Surrogate-model predictions

estimated HSE06 predicts that N substituting for O adjacent to N occupying one O site in cubic Y2O3 (remark: shallow levels aren't counted) has a thermodynamic charge transition level (+3/+2) from the valence band of 2.13 eV. ML-predicted r2SCAN gives interstitial Pd atoms, q = +1 in Al2O3 (θ-phase) a migration barrier of 0.33 eV. estimated HSE06 gives the Hf_Si substitutional defect and a single C interstitial on neighbouring sites in α-quartz SiO2 a binding energy (attraction positive) for Hf_Si(0) + C_i(-2) → Hf_Si–C_i(-2) of 1.37 eV. ML-predicted HSE06 predicts that the Re_Ga-Cr_i pair in β-Ga2O3 has a binding energy with pair and constituents neutral of 0.83 eV.